Surrogate-model predictions for possibly hypothetical materials:

Nb2AlC on Ge(111) / ML-r2SCAN / interfacial energy γ: 0.4 J m-2
Si(111) contacted by ZrNi3 / ML-r2SCAN / interfacial energy γ: 0.0 J m-2
GaN(0001) contacted by RhGa / ML-r2SCAN / interfacial energy γ: 1.8 J m-2
AlGaSb2(110) contacted by VP4 / ML-r2SCAN / interfacial energy γ: 0.9 J m-2
AlN(0001) contacted by ReSi / ML-r2SCAN / interfacial energy γ: 2.3 J m-2
6H-SiC(000-1) contacted by Mo / ML-r2SCAN / interfacial energy γ: 1.8 J m-2
Ba on CdSe(0001) / ML-r2SCAN / interfacial energy γ: -4.1 J m-2
diamond(100) contacted by ScNi2Ga / ML-r2SCAN / interfacial energy γ: 3.5 J m-2
ZnTe(110) contacted by MoNi3 / ML-r2SCAN / interfacial energy γ: 1.3 J m-2
GaAs(100) contacted by IrGa / ML-r2SCAN / interfacial energy γ: 0.8 J m-2
AlSb(001) contacted by TaGe2 / ML-r2SCAN / interfacial energy γ: 1.3 J m-2
Ge(111) contacted by Ti4P3 / ML-r2SCAN / interfacial energy γ: 1.0 J m-2